melt-quenched amorphous In13S59Te28
functional: ML-r2SCAN with HSE06's shift
remark: a learned potential made the glass; this method failed a lab check
predicted band gap energy by the Tauc method: 1.03 eV

amorphous La54Hf26Zr20 oxide
functional: ML-r2SCAN with HSE06's shift
remark: a learned potential made the glass; this method failed a lab check
predicted band gap energy by the Tauc method: 5.27 eV

melt-quenched amorphous Ta0.49Si0.28Ga0.23O2.13
functional: ML-r2SCAN with HSE06's shift
remark: a learned potential made the glass; this method failed a lab check
predicted band gap energy by the Tauc method: 4.99 eV

melt-quenched amorphous Ga50Se29Te21
functional: ML-r2SCAN with HSE06's shift
remark: a learned potential made the glass; this method failed a lab check
predicted band gap energy by the Tauc method: 1.22 eV